These calculated values have been blurred a little, so none is exact.

Next is an InOBr/HfNCl van der Waals heterostructure, where approximate r2SCAN+rVV10 with HSE06 band edges puts the conduction band offset Ec(InOBr) − Ec(HfNCl) at -0.29 eV.
With exchange and correlation described by approximate HSE06 + spin-orbit coupling, the conduction band offset Ec(CdTe) − Ec(Hg0.5Zn0.5Te) for Hg0.5Zn0.5Te/CdTe on CdTe(001) is about 0.49 eV.
For reference, the approximate r2SCAN with HSE06 band edges p-type Schottky barrier height for the TaIr3/BP (001) contact (remark: this method failed its lab check) is about 0.4 eV.
The predicted charge-state transition level (−/3+) under the CBM for Ga on Ge's site next to N on O's site in rutile GeO2 (P42/mnm) (remark: Ga_Ge–N_O(+3) has rearranged away from the named sites), using approximate HSE, is 1.9 eV.
Within approximate HSE, the binding energy of the complex ((Si_Hf–N_i)^{2+} formed from Si_Hf^{0} + N_i^{2+}, isolated defects minus complex) for Si on Hf's site next to interstitial N in monoclinic HfO2 (P21/c) (remark: N_i can rearrange into a lower defect) comes to 1.75 eV.
Going by approximate r2SCAN with HSE06 band edges, the p-type Schottky barrier height for the TiSi2/Ge (110) contact should be -0.13 eV.
Property: charge-state transition level (0/+) referenced to the VBM; system: Zn on Al's site next to a vacancy of Al in α-Al2O3 (R-3c) (remark: Zn_Al–v_Al(+1) can rearrange into a lower defect; Zn_Al–v_Al(0) can rearrange into a lower defect; Zn_Al–v_Al can rearrange into a lower defect); approximate HSE value: 0.22 eV.
Question: For B on Si's site next to interstitial K in α-quartz SiO2 (P3221), what is the binding energy of the complex (neutral pair from neutral constituents, isolated defects minus complex) in approximate HSE? Answer: about 6.4 eV.
The predicted single-vacancy formation energy for vacancy-assisted diffusion of substitutional aluminum on nickel sites in fcc Ni (Fm-3m, #225), using approximate r²SCAN, is 1.23 eV.
In the approximate r²SCAN description of vacancy-assisted diffusion of substitutional silver on niobium sites in bcc Nb (Im-3m, #229), the single-vacancy formation energy is 2.9 eV.
Turning to a carbon-on-oxygen substitution adjacent to an interstitial hydrogen atom in HfO2 (Pca21, #29), the approximate r²SCAN binding energy of the complex ((C_O–H_i)^{3-} formed from C_O^{2-} + H_i^{-}, isolated defects minus complex) amounts to 0.84 eV.
Here the unrelaxed interfacial separation energy per unit area for CoIr on a SiO2 substrate (remark: a learned potential made the glass) is given by approximate r²SCAN as 0.89 J m⁻².
Modelling vacancy-assisted diffusion of substitutional magnesium on hafnium sites in monoclinic HfO2 (P21/c, #14, -6 charge state) (remark: The guest and the vacancy have formal charges of one sign, so they may repel, and be kept together only by the definition) with approximate r²SCAN, one finds that the highest TS energy among impurity hops is about 2.13 eV.
Checked the approximate HSE binding energy of the complex (neutral pair from neutral constituents, isolated defects minus complex) for a gallium-on-zirconium substitution adjacent to a lanthanum-on-zirconium substitution in monoclinic ZrO2 (P21/c, #14) (remark: the host may rearrange around Ga_Zr–La_Zr(0)) and got about 2.1 eV.
The short answer is that the approximate HSE binding energy of the complex ((V_Se–V_Se)^{4+} formed from V_Se^{2+} + V_Se^{2+}, isolated defects minus complex) for a selenium divacancy in sphalerite ZnSe is -1.28 eV.
